Estimated by a model fitted to DFT

α-aluminum oxide, Ge_Al–Sb_Al
functional: ML-predicted HSE
remark: shallow levels aren't counted
(−1/−3) CTL above the VBM: 7.19 eV

silicon, migration of the I_Si–v_Si pair, q = +1
functional: surrogate r²SCAN
migration barrier: 1.84 eV

cadmium telluride, migration of the S_Te–v_Te pair, q = 0
functional: surrogate r²SCAN
migration barrier: 1.82 eV

hafnia (space group Pca2_1, orthorhombic), Re_Hf–Hf_i
functional: ML-estimated HSE
remark: shallow levels aren't counted
(+1/0) CTL above the VBM: 4.15 eV